Estimates, from a fitted model

Meanwhile, the ML-estimated stiffness coefficient C44 of V2RuSi is 106 GPa.
Meanwhile, the ML-estimated bulk modulus K of Au₂₃O₆ is 96 GPa.
Meanwhile, the ML-estimated atomic volume Ω of Ge4MnNi6 is 12.5 Å³.
Meanwhile, the ML-estimated lattice constant a of Zn₀.₆₆Fe₀.₃₄S (P6₃mc, No. 186) is 5.10 Angstrom.
Meanwhile, the ML-estimated shear modulus G of Ti₃Si₀.₈Ge₀.₂C₂ is 137 GPa.
Meanwhile, the ML-estimated bandgap of CsSi₀.₂Ti₀.₈Se₂ is 1.33 eV.
Meanwhile, the ML-estimated static dielectric constant ε_s of Na₃EuMg₂H₉ is 7.5.
Meanwhile, the ML-estimated formation enthalpy per atom of Ni₃Te₄ is -0.29 eV per atom.
Meanwhile, the ML-estimated thermal expansion coefficient of W4O9 is 2.9 10⁻⁶/K.
Meanwhile, the ML-estimated bandgap of K₀.₁₈Na₀.₈₂Ag₂PS₄ is 2.55 eV.
Meanwhile, the ML-estimated Debye temperature of Ce2MoNd is 197 kelvin.
Meanwhile, the ML-estimated Young's modulus of KMgNi₂Sb₂ is 59 GPa.
Meanwhile, the ML-estimated shear modulus G of Ba₆Al₁₆Co₇ is 31.6 GPa.
Meanwhile, the ML-estimated formation enthalpy per atom of LaTmCdO4 is -3.10 eV per atom.
Meanwhile, the ML-estimated formation enthalpy per atom of Sr₂Ge₅N₈ is -0.53 eV per atom.
Meanwhile, the ML-estimated thermal conductivity κ of Ta₄SnTe₄ is 0.9 W/mK.